Compound  Symmetry  Theory  d ln μ/d ln V of the magnetic moment μ
V₃Co₃Cu₉Re₂W  P3m1  ML-r2SCAN  1.97
Mn₅Pt₃  Cmmm  ML-r2SCAN  0.52
Be₄Nb₃B₈Ru₃  P4mm  ML-r2SCAN  4.66
TiMn₂Al₄RhAu₂  P2₁  ML-r2SCAN  0.88